Learned estimates of DFT results for materials that may not exist (not first-principles results):

Compound, Space group, Case, Method, Remark, Result
monoclinic MgZn2Ga6, C2/c, -, ML-DFT (r2SCAN), -, plasma frequency 5.6 eV
a-Al2O3 covered by Ir3Be, -, -, ML-DFT (r2SCAN), a learned potential made the glass; this method failed a lab check, effective work function 4.7 eV
cubic Cu3NbTe4, P-43m, N_Te center, ML-r2SCAN+rVV10 with HSE06 band edges, further charges may be stable, transition level above valence band (0/-1) 0.2 eV
monoclinic Sr2In3N2, P21/m, -, ML-DFT (r2SCAN), -, energy of formation -0.5 eV/atom